Surrogate-model predictions

Crystal, Method, Remark, Ideal work of separation [J m-2]
LiCoO2(0001)/BaBr2(100) junction, ML-predicted r2SCAN+rVV10, -, 0.4
Ti2N(110)/SnSe2(0001) junction, ML-predicted r2SCAN+rVV10, this method failed a lab check: work of separation, 4.1
Cmcm CaPtO3(010) on I4/mmm Ba2PbO4(001), ML-predicted r2SCAN+rVV10, -, 1.9
CoGa(110)/ScAl3(111) junction, ML-predicted r2SCAN+rVV10, -, 2.9
Fm-3m Pt(111) on Pm-3m NbIr3(111), ML-predicted r2SCAN+rVV10, -, 5.3
Ru4Si3(010)/YNi2(111) junction, ML-predicted r2SCAN+rVV10, -, 3.4
Pd(001) on MgSiN2(100) (β-NaFeO2 structure), ML-predicted r2SCAN+rVV10, this method failed its lab check, 2.4
Tm(0001)/Y4C5(010) junction, ML-predicted r2SCAN+rVV10, -, 3
CrB(010)/Ca4Bi2O(001) junction, ML-predicted r2SCAN+rVV10, this method failed a lab check: work of separation, 1.6
SrH2(100)/KBr(100) junction, ML-predicted r2SCAN+rVV10, -, 0.2
tetragonal MoO2(100)/Ti3SiC2(0001) junction, ML-predicted r2SCAN+rVV10, -, 4.3
CrO2(101)/PdGe(101) junction, ML-predicted r2SCAN+rVV10, -, 1.5
Pb(110)/tetragonal MoO2(001) junction, ML-predicted r2SCAN+rVV10, -, 0.9
Pm-3m ScPt3(110) on P42/mnm GeO2(101), ML-predicted r2SCAN+rVV10, this method failed a lab check: work of separation, 2.4
TiAl(101)–KCl(110) interface, ML-predicted r2SCAN+rVV10, this method failed a lab check: a work of adhesion's change between two substrates, 0.6
Ag(001)–Zr-terminated SrZrO3(101) interface, ML-predicted r2SCAN+rVV10, this method failed a lab check: a work of adhesion's change between two substrates, 1
SrMg2As2(0001)/MoSe2(0001) junction, ML-predicted r2SCAN+rVV10, -, 0.4
NbRu(110)/Y3GaO6(110) junction, ML-predicted r2SCAN+rVV10, this method failed a lab check: work of separation, 1.8
Ti3AlC2(0001)/OsAl2(101) junction, ML-predicted r2SCAN+rVV10, this method failed a lab check: work of separation, 3.8
NiS(11-20)/cubic ZnS(100) junction, ML-predicted r2SCAN+rVV10, this method failed a lab check: work of separation, 0.6
Pm-3m TiRe(110) on P-3m1 BaMg2P2(0001), ML-predicted r2SCAN+rVV10, this method failed a lab check: work of separation, 2
CuZn(110)–IrSi(011) interface, ML-predicted r2SCAN+rVV10, "this method has passed no lab check, and failed one on pairs that react", 2.6
Ti2O3(0001)/CrO2(101) junction, ML-predicted r2SCAN+rVV10, -, 3.5
Fm-3m HoTe(100) on Pm-3m Ti3InN(100), ML-predicted r2SCAN+rVV10, -, 2.1
P4/mmm CuAu(110) on P63/mcm Hf5Si3(0001), ML-predicted r2SCAN+rVV10, -, 3.9
Fe3Al2Si4(010)/MnPt(101) junction, ML-predicted r2SCAN+rVV10, -, 3.1
Ti5Si3(10-11)/AgInSe2(101) junction, ML-predicted r2SCAN+rVV10, this method failed a lab check: work of separation, 2.6
MnTe(10-10)/SrH2(011) junction, ML-predicted r2SCAN+rVV10, -, 1
TaN(10-10) [P-6m2]/Cu2CdGeTe4(110) junction, ML-predicted r2SCAN+rVV10, this method failed a lab check: work of separation, 0.7
HfMo2(110)/NdCd(100) junction, ML-predicted r2SCAN+rVV10, -, 3.4
P6/mmm LaGa2(0001) on P21/c MoO2(100), ML-predicted r2SCAN+rVV10, -, 2.6
ZrSiS(001)/ZnO2H2(101) junction, ML-predicted r2SCAN+rVV10, this method failed a lab check: work of separation, 0.5